1. BaMoO4 (space group P21/c), Mn on Mo's site, in the growth that favours it most: ML-r2SCAN with HSE06 band edges (remark: further charges may be stable) formation energy with Fermi level in mid gap 1.78 eV
2. ordered ZnSn0.5Si0.5N2 (space group Pmn2_1), Al dopant on a Sn site: an ML model of the study of a defect (r2SCAN, against HSE06's band edges) (remark: further charges may be stable) defect's formation energy in mid-gap, under the growth that favours it 0.76 eV
3. SrZnScF7 (space group P2_1/c), Li dopant on a Sr site, optimal growth conditions for forming the defect: ML-r2SCAN with HSE06 band edges (remark: further charges may be stable) formation energy with Fermi level in mid gap -0.67 eV
4. Cd3P6CO20 (space group P4/nmm), B dopant on a C site, optimal growth conditions for forming the defect: ML-r2SCAN with HSE06 band edges (remark: further charges may be stable) formation energy with Fermi level in mid gap 0.27 eV
5. K2TiSb2Se6 (space group C2/m), H at an interstitial site: an ML model of the study of a defect (r2SCAN+rVV10, against HSE06's band edges) (remark: further charges may be stable) defect's formation energy in mid-gap, under the growth that favours it 1.24 eV
6. foordite tin niobate, H at an interstitial site, optimal growth conditions for forming the defect: ML-r2SCAN with HSE06 band edges (remark: further charges may be stable) formation energy with Fermi level in mid gap 0.54 eV
7. orthorhombic perovskite strontium zirconate (space group Pnma), F at an interstitial site: an ML model of the study of a defect (r2SCAN, against HSE06's band edges) (remark: further charges may be stable) defect's formation energy in mid-gap, under the growth that favours it 1.26 eV
8. Ba3ZrS5 (space group I4/mcm), interstitial S, in the growth that favours it most: ML-r2SCAN+rVV10 with HSE06 band edges (remark: further charges may be stable) formation energy with Fermi level in mid gap 0.61 eV